Estimated by a model fitted to DFT

Calculations on the Re_Hf-Ca_Hf associate in monoclinic HfO2 (P2_1/c, #14) with ML-predicted HSE (remark: shallow levels aren't counted) yield a transition level above valence band (+1/0) of 2.38 eV. With estimated HSE, we obtain for the V_O-W_In associate in bixbyite In2O3 (remark: shallow levels aren't counted) a transition level above valence band (+3/+2) of 2.29 eV. With surrogate HSE, we obtain for the Zn_Ga-P_Ga associate in InGaZnO4 (P2/m, #10) (alloy in an ordered configuration) a binding energy (positive if they attract) (P_Ga(+2) + Zn_Ga(-1) → P_Ga–Zn_Ga(+1)) of 0.92 eV. Calculations on La migration by the vacancy mechanism in Co (P63/mmc) (hcp, on Co's site, paired with a vacancy of Co) with ML-estimated r²SCAN yield a migration barrier of 1.56 eV. With estimated r²SCAN, we obtain for interstitial Ta diffusion in ZnSe (q=+4) a migration barrier of 1.56 eV. Calculations on Sc on Si's site next to a vacancy of Si in beta-Si3N4 (P63/m) with surrogate HSE yield a binding energy (positive if they attract) (between neutral defects) of 1.75 eV. Calculations on the Y_Ge-B_Ge associate in rutile GeO2 (P4_2/mnm, #136) with ML-estimated HSE (remark: shallow levels aren't counted) yield a transition level above valence band (0/-1) of 1.03 eV. With ML-estimated HSE, we obtain for a substitutional vanadium dopant neighboring a substitutional Si dopant in Ge (remark: shallow levels aren't counted) a transition level below conduction band (+1/-1) of 0.35 eV.